Formula	Theory	Remark	Mean bond length [angstrom]
non-crystalline P₂₄B₆.₄O₆₉.₆	ML-r²SCAN+rVV10	a learned potential made the glass	1.558